compound	symmetry	theory	bulk modulus [GPa]
Cu5TePd5Pt2	Fdd2	ML-r2SCAN	171
Ir4B	P3121	ML-r2SCAN	323